Estimates for ideal, clean interfaces

With ML-r2SCAN+rVV10, we obtain for a Na (110)/hexagonal ZnS (10-10) [4H polytype] stack (remark: this method failed a lab check: work of separation) a work of separation of 0.81 J/m^2.

Calculations on a NiSi (111)/PbBr<sub>2</sub> (001) stack with ML-r2SCAN+rVV10 (remark: this method failed a lab check: work of separation) yield a work of separation of 0.92 J/m^2.

With ML-r2SCAN+rVV10, we obtain for a Ba<sub>3</sub>P<sub>14</sub> (010)/ScAuSn (100) stack a work of separation of 1.02 J/m^2.

With ML-r2SCAN+rVV10, we obtain for a Nd (0001)/NbAs (101) stack a work of separation of 3.13 J/m^2.

Calculations on a TaRu (111)/NbIr (100) stack with ML-r2SCAN+rVV10 yield a work of separation of 6.09 J/m^2.

Calculations on a CuGaO<sub>2</sub> (01-12)/CaSe (100) stack with ML-r2SCAN+rVV10 yield a work of separation of 0.58 J/m^2.

Calculations on a cubic TaN (100)/VN (100) stack with ML-r2SCAN+rVV10 yield a work of separation of 1.94 J/m^2.

Calculations on Fm-3m Pt(110) on C2/m CuAl(001) with ML-r2SCAN+rVV10 yield a work of separation of 4.65 J/m^2.

Calculations on a SrNbO<sub>3</sub> (100)/AlP (110) stack with ML-r2SCAN+rVV10 (remark: this method failed a lab check: work of separation) yield a work of separation of 1.86 J/m^2.

Calculations on Fd-3m YPt2(111) on I4/mmm Sr2ZnN2(001) with ML-r2SCAN+rVV10 (remark: this method failed a lab check: work of separation) yield a work of separation of 1.48 J/m^2.

Calculations on a PtAl (111)/IrGe<sub>4</sub> (0001) stack with ML-r2SCAN+rVV10 yield a work of separation of 2.9 J/m^2.

Calculations on I-42d CuInS2(110) on Fm-3m Li2S(110) with ML-r2SCAN+rVV10 yield a work of separation of 1.16 J/m^2.

With ML-r2SCAN+rVV10, we obtain for a ScAlN<sub>2</sub> (010) [wurtzite (10-10)]/tetragonal BaTiO<sub>3</sub> (110) stack a work of separation of 1.69 J/m^2.

With ML-r2SCAN+rVV10, we obtain for a SrP (10-10)/CaSnF<sub>6</sub> (01-12) stack a work of separation of 1.01 J/m^2.

With ML-r2SCAN+rVV10, we obtain for a Ni (100)/LaCuO<sub>2</sub> (01-12) stack (remark: this method failed a lab check: work of separation) a work of separation of 1.61 J/m^2.

With ML-r2SCAN+rVV10, we obtain for Cr (110)/CuAl2-structured Ta<sub>2</sub>B (101) (remark: this method has passed no lab check, and failed one on pairs that react) a work of separation of 4.33 J/m^2.

Calculations on a LiI (110)/Pb<sub>2</sub>ZrTiO<sub>6</sub> (100) [perovskite (110)] stack with ML-r2SCAN+rVV10 yield a work of separation of 0.83 J/m^2.

Calculations on a Nb (111)/YP (100) stack with ML-r2SCAN+rVV10 yield a work of separation of 2.24 J/m^2.

Calculations on Ru(0001) on OsB2(110) (ruthenium diboride structure) with ML-r2SCAN+rVV10 (remark: this method has passed no lab check, and failed one on pairs that react) yield a work of separation of 4.7 J/m^2.

With ML-r2SCAN+rVV10, we obtain for a TaS<sub>2</sub> (0001)/K<sub>3</sub>P (10-10) stack (remark: this method failed a lab check: work of separation) a work of separation of 0.92 J/m^2.

Calculations on Pnna BiNbO4(010) on Fd-3m ZnFe2O4(111) with ML-r2SCAN+rVV10 yield a work of separation of 1.24 J/m^2.

Calculations on an Al (110)/CrSb (10-10) stack with ML-r2SCAN+rVV10 yield a work of separation of 1.66 J/m^2.

Calculations on a Ti<sub>5</sub>Al<sub>2</sub>C<sub>3</sub> (0001)/LaGaO<sub>3</sub> (100) stack with ML-r2SCAN+rVV10 (remark: this method failed a lab check: work of separation) yield a work of separation of 3.62 J/m^2.

Calculations on Fd-3m ZnFe2O4(111) on P-4m2 AlInAs2(100) [zincblende (110)] with ML-r2SCAN+rVV10 yield a work of separation of 1.42 J/m^2.